Estimates for ideal, clean interfaces

According to surrogate r2SCAN+rVV10, hexagonal WN (0001) on an α-Ti3SiC2 (0001) substrate has a work of separation of 7 J/m².
According to surrogate r2SCAN+rVV10, tetragonal WSi2 (101) on a hexagonal PtSb (10-10) substrate has a work of separation of 2.09 J/m².
At the surrogate r2SCAN+rVV10 level, Im-3m Mo(110) on P63/mmc Ti(0001) shows a work of separation of 5.56 J/m².
According to surrogate r2SCAN+rVV10, tetragonal Hf2Si (101) on a WC-type MoP (10-11) substrate has a work of separation of 4.09 J/m².
According to surrogate r2SCAN+rVV10, Pm-3n Cr3Si(110) on P6/mmm TiB2(10-11) has a work of separation of 4.74 J/m².
According to surrogate r2SCAN+rVV10, β-ZrMo2O8 (20-1) on a rhombohedral NaYS2 (0001) substrate has a work of separation of 0.51 J/m².
At the surrogate r2SCAN+rVV10 level, cubic ZrIr3 (111) on a delafossite PtCoO2 (0001) substrate shows a work of separation of 6.31 J/m².
At the surrogate r2SCAN+rVV10 level, orthorhombic SrBi2Ta2O9 (100) on a spinel MgSc2S4 (100) substrate shows a work of separation of 1.5 J/m².